* Ag3SeCl in Cmcm, #63: ML-hybrid DFT (HSE06) predicted band-gap energy (incl. SOC) 0.97 eV
* Ba3Ge2MoO9 in P-1, #2: ML-r2SCAN+U F_vib(1000 K) -265 meV atom⁻¹